Surrogate-model predictions

I4/mmm TiH2(101) on P63/mmc Mo2GaC(0001) | ML-estimated r²SCAN+rVV10 | work of separation (WoS): 4.33 J m-2
Imm2 Cu2SnTe3(010) on I4/mmm Nd2O2Te(103) | ML-estimated r²SCAN+rVV10 (remark: this method failed a lab check: work of separation) | work of separation (WoS): 0.55 J m-2
I-42d CuBSe2(101) on Pm-3m LaAlO3(110) | ML-estimated r²SCAN+rVV10 | work of separation (WoS): 1 J m-2
molybdenum dioxide (101̄) (P2₁/c) on top of BaAgSb(0001) (P6₃/mmc) | ML-estimated r²SCAN+rVV10 (remark: this method failed a lab check: work of separation) | work of separation (WoS): 0.95 J m-2
iron rhodium (100) (Pm3̄m) on top of niobium(111) (Im3̄m) | ML-estimated r²SCAN+rVV10 | work of separation (WoS): 4.52 J m-2
CuZn(110)/sinoite-structured disilicon dinitride oxide (110) interface | ML-estimated r²SCAN+rVV10 (remark: this method failed its lab check) | interfacial cleavage energy: 1.66 J m-2
tin selenide (100) (Pnma) on top of In₄Sn₃O₁₂(001) (P1̄) | ML-estimated r²SCAN+rVV10 | work of separation (WoS): 0.94 J m-2
P-31c Ti6O(10-10) on Pm-3m ErMg(110) | ML-estimated r²SCAN+rVV10 | work of separation (WoS): 2.77 J m-2
zinc selenide (110) (F4̄3m) on top of lanthanum tantalate (001) (P2₁/c) | ML-estimated r²SCAN+rVV10 | work of separation (WoS): 0.74 J m-2
NdZn(110) (Pm3̄m) on top of niobium-tin(100) (Pm3̄n) | ML-estimated r²SCAN+rVV10 | work of separation (WoS): 2.82 J m-2
Co₂MnGa(110) (Fm3̄m) on top of ruthenium diarsenide (010) (Pnnm) | ML-estimated r²SCAN+rVV10 (remark: this method failed a lab check: work of separation) | work of separation (WoS): 2.76 J m-2
TbMg(111) (Pm3̄m) on top of Hf₂N₂S(0001) (P3̄m1) | ML-estimated r²SCAN+rVV10 (remark: this method failed a lab check: work of separation) | work of separation (WoS): 1.92 J m-2
Zr₂InN(0001) (P6₃/mmc) on top of barium fluoride (111) (Fm3̄m) | ML-estimated r²SCAN+rVV10 (remark: this method failed a lab check: work of separation) | work of separation (WoS): 0.58 J m-2
copper(110) (Fm3̄m) on top of LaPd₃(100) (Pm3̄m) | ML-estimated r²SCAN+rVV10 | work of separation (WoS): 3.43 J m-2
tantalum(100) (Im3̄m) on top of germanium dioxide (100) (P4₂/mnm) | ML-estimated r²SCAN+rVV10 (remark: this method failed a lab check: work of separation) | work of separation (WoS): 3.81 J m-2
P63/mmc ZrNi3(10-10) on Pm-3m YZn(110) | ML-estimated r²SCAN+rVV10 | work of separation (WoS): 3.72 J m-2